Estimates from a network trained on simulations for possibly hypothetical materials:

We ran ML-r2SCAN+rVV10 on Si0.66B0.2Y0.09La0.05O0.79N0.7 glass (remark: a learned potential made the glass) and found that its formation energy is -2.07 eV/atom.
When the (11-22) face of trigonal manganese oxide Mn3O in P312 is calculated with ML-r²SCAN, the surface energy is 1.27 J/m2.
When the (02-27) face of rhombohedral strontium indium oxide Sr3In4O9 in R32 is calculated with ML-r²SCAN, the surface energy is 1.05 J/m2.
When the (111) face of L12 VPd3 is calculated with ML-r²SCAN, the work function is 4.81 eV.
When tetragonal CaFeAsF in P4/nmm is calculated with ML-HSE, the electronic permittivity is 10.2.
We ran ML-r2SCAN+rVV10 on K4U3S10 in I4/mmm and found that its predicted band gap is 0.00 eV.
When tetragonal Ti2Fe2Cu3Ni33 intermetallic in P4/mmm is calculated with ML-r²SCAN, the plasma frequency is 3.67 eV.
When triclinic AuSb7Te16F48 in P1 is calculated with ML-r2SCAN+rVV10, the predicted band gap is 0.34 eV.
When the (100) face of tetragonal Be3Nb2CoSi2Rh2 in P4/mmm is calculated with ML-r2SCAN+rVV10, the work function is 4.60 eV.
When the AlGaSb2 (001)–CoGa interface is calculated with ML-r²SCAN, the interface energy is 0.75 J/m².
We ran ML-r2SCAN+rVV10 with HSE06 band edges on the point defect Eu_Cu in tetragonal CuGa3As2Te2 in P-4m2 (at the allowed chemical potentials that minimize its formation energy) (remark: further charges may be stable) and found that its formation energy with Fermi level in mid gap is 2.36 eV.
We ran ML-DD-RSH-CAM on the point defect La_Al in rhombohedral Al4B6O15 in R3 (remark: further charges may be stable) and found that its transition level above valence band (+1/0) is 2.51 eV.